# Estimates from a network trained on simulations for materials that may not exist (not first-principles results)

formula & space group & system & functional & remark & result \\
\hline
junction between In$_x$Al$_{1-x}$As (x = 0.375) and In$_x$Ga$_{1-x}$As (x = 0.875), strained to InP (001) & - & - & ML-HSE06 with spin–orbit coupling & this method failed a lab check & conduction band lineup (second layer measured from the first layer) -0.9 eV \\
P6$_3$/mmc LaSeF(10$\bar{1}$0) with a Fm$\bar{3}$m NiO(100) overlayer & - & - & ML-r²SCAN+rVV10 with HSE06 band edges & - & valence band lineup (film measured from the substrate) -0.4 eV \\
F$_2$O$_4$Pb$_2$S & C2/c & Sr$_{\mathrm{Pb}}$, at the allowed chemical potentials that minimize its formation energy & ML-r²SCAN with HSE06 band edges & further charges may be stable & formation energy for E$_F$ in the middle of the band gap 0.1 eV \\
GaTeSeS glass (atomic ratio Ga:Te:Se:S = 27:20:25:28) & - & - & ML-DFT (r2SCAN) & a learned potential made the glass & zero-frequency dielectric constant 15 \\
R32 Ni3Se2(10-11) on P63/mmc Na3Sb(0001) & - & - & ML-r²SCAN+rVV10 & this method failed a lab check & work of separation 0.7 J m-2 \\
Ca0.5Pb0.5TiO3/KNbO3 on K0.5Ag0.5NbO3(001) & - & - & an ML model of a dielectric-dependent hybrid with spin–orbit coupling & this method failed a lab check & valence band lineup (first layer measured from the second layer) 1.2 eV \\
Ag3In on 3C-SiC(110) & - & - & ML-r²SCAN with HSE06 band edges & this method failed a lab check & Schottky barrier height for electrons 0.7 eV \\
Ba$_2$In & I4/mmm & - & ML-vdW-DF3-opt2 & - & predicted energy band gap 0.0 eV \\
IrMgNi$_2$ (1 0 0) & I4/mmm & - & ML-DFT-PBEsol & - & vacuum work function 4.5 eV \\
monolayer WS2 on ZrSiSe & - & - & ML-r²SCAN+rVV10 with HSE06 band edges & this method failed a lab check & Schottky barrier height for electrons 1.2 eV \\
Li$_2$O$_8$P$_2$Zr & P2$_1$/m & - & ML-DFT (r2SCAN) & - & E$_{form}$ -2.8 eV/atom \\
Dy3GaTe2 & C2/m & - & ML-DFT (r2SCAN) & - & ω$_p$ 2.1 eV \\
Na(110) on Ni2Si(101) (Co2Si structure) & - & - & ML-r²SCAN+rVV10 & this method failed a lab check & work of separation 1.5 J m-2 \\
junction between CaZr$_x$Ti$_{1-x}$O$_3$ (x = 0.25) and KTa$_x$Nb$_{1-x}$O$_3$ (x = 0.25), strained to Ba$_{0.5}$Pb$_{0.5}$TiO$_3$ (001) & - & - & an ML model of a dielectric-dependent hybrid with spin–orbit coupling & this method failed a lab check & valence band lineup (first layer measured from the second layer) -0.1 eV \\
AgLa$_2$Mg & P$\bar{3}$m1 & - & ML-r²SCAN+rVV10 & - & ω$_p$ 3.3 eV \\
InPSi$_2$ & Pca2$_1$ & - & ML-DFT (r2SCAN) & - & clamped-ion permittivity ε$_∞$ computed with the r2SCAN functional 11 \\